Estimates, from a fitted model

For each compound: ML-estimated energy of formation [eV atom⁻¹]; ML-estimated melting temperature [kelvin]; ML-estimated Young's modulus [gigapascals]; ML-estimated bulk modulus [GPa]; ML-estimated volume per atom [Å³]
Zn2CuPO5, -1.94 1374 97 96 11.72
AsGe2, -0.03 895 85 47.9 21.8
cesium pertechnetate, -1.78 816 19.2 16.9 20.6
Cd2Sc2S5, -1.52 1537 68 68 22.3
PbS2, -0.36 1021 63 56 23.6
Ni2H12Er, -0.09 636 70 48.1 7.46
Pd(SO3)2, -1.19 610 30.6 18.2 14.15
TbCrSbP, -0.90 1670 125 88 20.4